Surrogate-model predictions

| formula | space group | system | method | remark | result |
|---|---|---|---|---|---|
| 4H-carborundum | - | Cr<sub>i</sub>-Ga<sub>Si</sub> pair | ML-estimated hybrid DFT (HSE06) | - | binding energy (positive if they attract) (Ga_Si(-1) + Cr_i(+1) → Ga_Si–Cr_i(0)) 0.81 eV |
| elemental silicon-I | - | Sr<sub>Si</sub>-In<sub>Si</sub> pair | estimated hybrid DFT (HSE06) | - | binding energy (positive if they attract) (In_Si(-1) + Sr_Si(+1) → In_Si–Sr_Si(0)) 1.31 eV |
| WSe2 | P63/mmc | B migration by the interstitial mechanism, bulk 2H, charge +1 | surrogate DFT (r2SCAN) | - | migration barrier 1.13 eV |
| monoclinic gallia | - | Sr<sub>Ga</sub>-Li<sub>Ga</sub> pair | ML-hybrid DFT (HSE06) | shallow levels aren't counted | transition level above valence band (-2/-3) 2.48 eV |
| HfZrO<sub>4</sub> (hafnium zirconate) | Pc | Ta<sub>Hf</sub>-Mn<sub>Hf</sub> pair, ordered alloy | surrogate hybrid DFT (HSE06) | - | binding energy (positive if they attract) (Mn_Hf(-1) + Ta_Hf(+1) → Mn_Hf–Ta_Hf(0)) 0.31 eV |
| wurtzite beryllia | P6<sub>3</sub>mc | V<sub>Be</sub>-Sc<sub>Be</sub> pair | estimated hybrid DFT (HSE06) | shallow levels aren't counted | transition level above valence band (0/-1) 1.91 eV |
| polar orthorhombic hafnium dioxide | Pca2<sub>1</sub> | V<sub>O</sub>-K<sub>Hf</sub> pair | surrogate hybrid DFT (HSE06) | - | binding energy (positive if they attract) (between neutral defects) 7.14 eV |
| MgO | Fm-3m | C on Mg's site next to a vacancy of O | ML-predicted hybrid DFT (HSE06) | shallow levels aren't counted | transition level above valence band (+4/+3) 2.25 eV |
| diamond-cubic germanium | - | complex of interstitial vanadium and Bi on a lattice site | ML-hybrid DFT (HSE06) | shallow levels aren't counted | transition level above valence band (+2/+1) 0.35 eV |
| 2H-WS2 | P63/mmc | Na on W's site next to Ni on W's site | ML-predicted hybrid DFT (HSE06) | shallow levels aren't counted | transition level above valence band (-2/-3) 1.22 eV |
| wurtzite aluminium nitride | - | H<sub>i</sub>-Cl<sub>N</sub> pair | estimated hybrid DFT (HSE06) | shallow levels aren't counted | transition level above valence band (+3/+1) 1.94 eV |
| WC-type tantalum mononitride | - | V<sub>Ta</sub>-mediated O<sub>Ta</sub> diffusion | estimated DFT (r2SCAN) | - | migration barrier 4.21 eV |